* Ga2S5 (I4/m): ML-r2SCAN+rVV10 mean linear CTE at 300 K 13 ×10⁻⁶ K⁻¹
* tetragonal NaIn2SbS2 (I-4m2): ML-r2SCAN+rVV10, quasi-harmonic to first order r2SCAN-calculated average linear thermal expansivity at T = 300 K 9 ×10⁻⁶ K⁻¹
* tetragonal Ba2S3 (I4_1md): ML-r2SCAN+rVV10 mean linear CTE at 300 K 20 ×10⁻⁶ K⁻¹
* tetragonal Cd14SiTe8S8 (I-42m): ML-r2SCAN meta-GGA mean linear CTE at 300 K 6 ×10⁻⁶ K⁻¹
* Mg2CdSeS2 (Cmc21): ML-r2SCAN+rVV10, quasi-harmonic to first order r2SCAN-calculated average linear thermal expansivity at T = 300 K 4 ×10⁻⁶ K⁻¹
* tetragonal GaSn2Bi (P4/mmm): ML-r2SCAN+rVV10 mean linear CTE at 300 K 22 ×10⁻⁶ K⁻¹
* La2Ni3In5 (R-3c): ML-r2SCAN meta-GGA mean linear CTE at 300 K 15 ×10⁻⁶ K⁻¹
* cubic La12Bi11PN7 (Pm-3m): ML-r2SCAN, quasi-harmonic to first order r2SCAN-calculated average linear thermal expansivity at T = 300 K 12 ×10⁻⁶ K⁻¹